## monoclinic Sr$_{3}$In$_{4}$O$_{9}$ [C2/m], (131)-oriented surface
ML-r2SCAN+rVV10 results
surface energy per unit area: 1.06 J/m^2

## monoclinic Ba$_{2}$SrTe$_{2}$As$_{3}$Se [P2$_{1}$], As_Te–Te_As double antisite, charge: 0
ML-r2SCAN+rVV10 results
swap energy ΔE$_{swap}$ for two nearby atoms: 0.43 eV

## glassy Se-Ga-Te-Al (14 at.% Ga, 7 at.% Te and 6 at.% Al, balance Se)
ML-r2SCAN+D3 results
remark: a learned potential made the glass
estimated E$_{g}$ (without band tails): 1.26 eV

## Rb2PtF6 [P63mc]
ML-r2SCAN meta-GGA results
ε$_{s}$: 5.19

## Cc Cu2SiS3(010) on Pbca HfO2(010)
ML-r2SCAN+rVV10 results
remark: this method failed a lab check
W$_{sep}$: 1.60 J/m^2

## P63/mmc GaSe(0001) on F-43m TiNiSn(110)
ML-r2SCAN+rVV10 results
remark: this method failed a lab check
W$_{sep}$: 0.63 J/m^2

## double perovskite BiNaCs2Br6
ML-r2SCAN+rVV10 results
electron band mass: 0.54 mₑ

## monoclinic Ba$_{2}$CaSn$_{2}$Sb$_{4}$ [C2/m]
ML-r2SCAN+rVV10 results
incompressibility: 34.6 GPa

## crystalline Cu on amorphous ZrO2
ML-r2SCAN meta-GGA results
remark: a learned potential made the glass; this method failed a lab check
effective work function of the metal on the dielectric: 4.18 eV

## amorphous Co73P27 oxide
ML-r2SCAN meta-GGA results
remark: a learned potential made the glass
static dielectric constant: 10.0

## Ni(001) in contact with NaCl(110)
ML-r2SCAN+rVV10 results
remark: this method failed a lab check
W$_{sep}$: 0.74 J/m^2

## I-4 Ni3P(110) on Pnma CaZrO3(010), fit 4
ML-r2SCAN+rVV10 with HSE06 band edges results
remark: this method failed a lab check
Schottky barrier to the conduction band: 2.30 eV